Estimates for ideal, clean interfaces

{"formula": "Tl(0001) on TaN-ended Ta2N(−12−11) (ε-Fe2N structure)", "xc": "estimated r2SCAN+rVV10", "remark": "this method has passed no lab check, and failed one on pairs that react", "work of separation [J/m²]": 1.67}
{"formula": "orthorhombic As2O5(100)/tetragonal Cu2HgSiTe4(001)", "xc": "estimated r2SCAN+rVV10", "work of separation [J/m²]": 1.31}
{"formula": "L10 MnPt(110)/cubic ZrMo2(111)", "xc": "estimated r2SCAN+rVV10", "work of separation [J/m²]": 4.43}
{"formula": "cubic Nb3Ge(100)/rhombohedral Sb2Te3(0001)", "xc": "estimated r2SCAN+rVV10", "remark": "this method failed a lab check: work of separation", "work of separation [J/m²]": 2.26}
{"formula": "P-421m BaSe3(100) on Fd-3m C(111)", "xc": "estimated r2SCAN+rVV10", "work of separation [J/m²]": 1.42}
{"formula": "I4/mmm Sr4As2O(001) on I4/mmm K2UO4(001)", "xc": "estimated r2SCAN+rVV10", "work of separation [J/m²]": 0.53}
{"formula": "rhombohedral LaCuO3(11-20)/orthorhombic perovskite NaMgF3(010)", "xc": "estimated r2SCAN+rVV10", "remark": "this method failed a lab check: work of separation", "work of separation [J/m²]": 0.77}
{"formula": "monoclinic NbSb2(001)/cubic V3Sn(100)", "xc": "estimated r2SCAN+rVV10", "work of separation [J/m²]": 3.33}
{"formula": "cubic SrPd2(100)/hexagonal Re(10-10)", "xc": "estimated r2SCAN+rVV10", "work of separation [J/m²]": 3.01}
{"formula": "Cmcm CrB(010) on Fm-3m NaI(100)", "xc": "estimated r2SCAN+rVV10", "remark": "this method failed a lab check: work of separation", "work of separation [J/m²]": 0.66}
{"formula": "Pnnm PtGe2(010) on Fm-3m TaC(100)", "xc": "estimated r2SCAN+rVV10", "work of separation [J/m²]": 1.43}
{"formula": "orthorhombic Ta5B6(010)/cubic CdTe(111)B", "xc": "estimated r2SCAN+rVV10", "remark": "this method failed a lab check: work of separation", "work of separation [J/m²]": 0.99}
{"formula": "NaTl-type LiGa(100)/cubic VN(100)", "xc": "estimated r2SCAN+rVV10", "work of separation [J/m²]": 1.33}
{"formula": "trigonal CaMg2N2(10-11)/monoclinic ScTaO4(010)", "xc": "estimated r2SCAN+rVV10", "work of separation [J/m²]": 1.21}
{"formula": "Cmcm HfTe5(010) on P63/mmc Pt2Si3(0001)", "xc": "estimated r2SCAN+rVV10", "work of separation [J/m²]": 0.87}
{"formula": "P6/mmm AlB2(10-12) on Pm-3m TmMg(100)", "xc": "estimated r2SCAN+rVV10", "work of separation [J/m²]": 3.5}
{"formula": "hexagonal Ta3AlC2(0001)/cubic ErSb(100)", "xc": "estimated r2SCAN+rVV10", "work of separation [J/m²]": 2.61}
{"formula": "antifluorite Ir2P(110)/L21 Co2FeAl(110)", "xc": "estimated r2SCAN+rVV10", "work of separation [J/m²]": 4.94}
{"formula": "cubic SnF3(111)/orthorhombic BaCO3(001)", "xc": "estimated r2SCAN+rVV10", "work of separation [J/m²]": 0.65}
{"formula": "tetragonal MnPd(101)/α-BaCu2S2(100)", "xc": "estimated r2SCAN+rVV10", "remark": "this method failed a lab check: work of separation", "work of separation [J/m²]": 2.19}
{"formula": "tetragonal Ga2Te5(121)/tetragonal BaZrN2(001)", "xc": "estimated r2SCAN+rVV10", "work of separation [J/m²]": 0.7}
{"formula": "B2 YAg(100)/fluorite-type DyH2(110)", "xc": "estimated r2SCAN+rVV10", "work of separation [J/m²]": 1.71}
{"formula": "hexagonal LaGa2(0001)/β-PbF2(111)", "xc": "estimated r2SCAN+rVV10", "remark": "this method failed a lab check: work of separation", "work of separation [J/m²]": 1.98}
{"formula": "413 MAX phase AlTi4N3(0001)/antiperovskite Sr3BiN(100)", "xc": "estimated r2SCAN+rVV10", "remark": "this method failed a lab check: work of separation", "work of separation [J/m²]": 1.97}